Estimated by a model fitted to DFT

| Crystal | Theory | Remark | Work of separation [J/m²] |
|---|---|---|---|
| R-3c ScBO3(10-14) on R-3m TlBiS2(10-14) | ML-predicted r2SCAN+rVV10 | - | 0.53 |
| CaH2(100) [Pnma]/ZnSe(110) [F-43m] stack | ML-predicted r2SCAN+rVV10 | - | 0.71 |
| Fm-3m Cu(111) on P4/mbm Hf3Si2(100) | ML-predicted r2SCAN+rVV10 | - | 3.18 |
| Bi2Ir2O7(110) [Fd-3m]/Bi2Ru2O7(110) [Fd-3m] stack | ML-predicted r2SCAN+rVV10 | - | 3.08 |
| Ta2Ni(110) [I4/mcm]/ScAl3(100) [Pm-3m] stack | ML-predicted r2SCAN+rVV10 | - | 3.97 |
| Pmmn Ag3Sn(001) on Pm-3m VIr3(100) | ML-predicted r2SCAN+rVV10 | - | 3.44 |
| P6/mmm ScB2(10-11) on Pm-3m AuZn(110) | ML-predicted r2SCAN+rVV10 | - | 2.82 |
| ThIr5(10-10) [P6/mmm]/AgTcO4(101) [I41/a] stack | ML-predicted r2SCAN+rVV10 | this method failed a lab check: work of separation | 2.77 |
| NbO(100) [Pm-3m]/CsAu(100) [Pm-3m] stack | ML-predicted r2SCAN+rVV10 | this method failed a lab check: work of separation | 1.41 |
| Ta(100) [Im-3m]/NbAs(001) [I41md] stack | ML-predicted r2SCAN+rVV10 | - | 4.66 |
| LaCuO2(11-20) [R-3m]/BaHCl(001) [P4/nmm] stack | ML-predicted r2SCAN+rVV10 | - | 0.35 |
| Ir3Ge7(110) [Im-3m]/CaPtO3(110) [Cmcm] stack | ML-predicted r2SCAN+rVV10 | this method failed a lab check: work of separation | 2.72 |
| C2/m NbSb2(001) on Fm-3m YB12(100) | ML-predicted r2SCAN+rVV10 | - | 3.5 |
| Co2FeAl(100) [Fm-3m]/MgSe2(100) [Pa-3] stack | ML-predicted r2SCAN+rVV10 | this method failed a lab check: work of separation | 2.13 |
| Rh(111)/Mo-terminated Mo3Si(001) interface | ML-predicted r2SCAN+rVV10 | this method has passed no lab check, and failed one on pairs that react | 4.37 |
| KLaO2(0001) [R-3m]/Ba3P4(010) [Fdd2] stack | ML-predicted r2SCAN+rVV10 | - | 0.55 |
| Li(100) [Im-3m]/NbB2(10-11) [P6/mmm] stack | ML-predicted r2SCAN+rVV10 | - | 2.15 |
| Fm-3m NiSi2(110) on Fd-3m LuIr2(100) | ML-predicted r2SCAN+rVV10 | - | 3.52 |
| I4/mmm Ba2PbO4(001) on Fm-3m LiBr(100) | ML-predicted r2SCAN+rVV10 | - | 0.46 |
| HfMo2(110) [Fd-3m]/LaCu2(0001) [P6/mmm] stack | ML-predicted r2SCAN+rVV10 | - | 3.88 |
| R-3m Ba2PCl(10-14) on I4/mmm Sr4P2O(001) | ML-predicted r2SCAN+rVV10 | - | 1.09 |
| CaSO4(001) [Cmcm]/AlN(10-10) [P63mc] stack | ML-predicted r2SCAN+rVV10 | - | 0.78 |
| Fm-3m Rh(100) on Pnma Sr2Si(001) | ML-predicted r2SCAN+rVV10 | this method failed a lab check: work of separation | 3.02 |
| Pnma PtGe(001) on P-421m BaSe3(100) | ML-predicted r2SCAN+rVV10 | this method failed a lab check: work of separation | 0.72 |